Machine-learning estimates, not calculations

Task: estimate the ML-estimated HSE06 result for Br diffusing interstitially in bulk 2H-WSe2 in P63/mmc, no. 194 (1- charge state).
Answer: migration barrier 1.27 eV

Task: estimate the ML-r2SCAN result for P diffusing interstitially in β-Si3N4 in P63/m, no. 176 (neutral charge state).
Answer: migration barrier 0.57 eV